Surrogate-model predictions

Calculations on Pnma YCuS2(001) on Cmc21 Rb2Se3(110) with surrogate r²SCAN+rVV10 yield a work of separation W_sep of 0.4 J/m². With surrogate r²SCAN+rVV10, we obtain for Fe3O4(110) (Fd-3m)/LaYO3(100) (Pnma) (remark: this method failed a lab check: work of separation) a work of separation W_sep of 1.7 J/m². With surrogate r²SCAN+rVV10, we obtain for Sr2Nb5O9(001) (P4/mmm)/ZnAl2Te4(100) (I-4) (remark: this method failed a lab check: work of separation) a work of separation W_sep of 0.7 J/m². Calculations on I4/mmm Pa(101) on P63/mmc Hf2S(0001) with surrogate r²SCAN+rVV10 yield a work of separation W_sep of 3.4 J/m². Calculations on Nb3B4(001) (Immm)/LaSb(100) (Fm-3m) with surrogate r²SCAN+rVV10 yield a work of separation W_sep of 2.8 J/m². Calculations on a film of Tl(0001) on WSi2(001) with surrogate r²SCAN+rVV10 (remark: this method has passed no lab check, and failed one on pairs that react) yield a work of separation W_sep of 1.5 J/m². With surrogate r²SCAN+rVV10, we obtain for Zr2Si(101) (I4/mcm)/BaAg2(112) (Imma) a work of separation W_sep of 1.8 J/m². With surrogate r²SCAN+rVV10, we obtain for Nb3Te(110) (Pm-3n)/Cu6Sn5(001) (C2/c) a work of separation W_sep of 3.9 J/m².